Properties predicted by machine learning for known or invented materials (not simulated directly).

Calculations on hexagonal Sr6Nb4Ge2AuC2 (P-6m2) with ML-HSE yield a predicted band gap of 0.00 eV.
With ML-r2SCAN with HSE06 band edges, we obtain for N on O's site in La2O3 (Ia-3) (in the growth that favours it most) (remark: further charges may be stable) a formation energy ΔE_f with the Fermi level at the center of the bandgap of 1.44 eV.
With ML-r2SCAN+rVV10, we obtain for C20H26CdN4O12S2 (P-1) an electron effective mass m* of 9.2 m0.
Calculations on Ni3Rh5 (I4/mmm) with ML-r²SCAN yield a predicted band gap of 0.00 eV.
With ML-r2SCAN+rVV10 with HSE06 band edges, we obtain for a LaOBr(001) [P4/nmm]/LiO(10-12) [P63/mmc] stack, coincidence cell 3 a hole barrier from the film into the substrate of -1.06 eV.
With ML-RPBE, we obtain for a tetragonal CeCo2Ge2(001) slab (I4/mmm) an energy of sulfur adsorption with the revised Perdew–Burke–Ernzerhof (RPBE) functional of -2.26 eV.
Calculations on a monoclinic B2Cr2N3(31-1) slab (C2/m) with ML-r²SCAN yield a work function φ of 4.06 eV.
Calculations on Cd(NO3)(OH)·H2O (Pbca) with ML-r2SCAN+rVV10 yield a formation energy from the elements of -0.91 eV atom⁻¹.